Surrogate-model predictions

ML-r2SCAN+rVV10 predicts that a TaNi₂(110) [I4/mmm]/Hf₃Al₃C₅(0001) [P6₃/mmc] stack has an interfacial work of separation of 3.7 J/m².
ML-r2SCAN+rVV10 predicts that a LaPd₃(111) [Pm-3m]/TaN(10-10) [P-6m2] stack has an interfacial work of separation of 1.9 J/m².
ML-r2SCAN+rVV10 predicts that a WSi₂(001) [I4/mmm]/AuSn₄(010) [Ccce] stack has an interfacial work of separation of 1.6 J/m².
ML-r2SCAN+rVV10 gives I-42m V3S(110) on Pm-3m Sr3BiN(110) (remark: this method failed a lab check: work of separation) an interfacial work of separation of 1.2 J/m².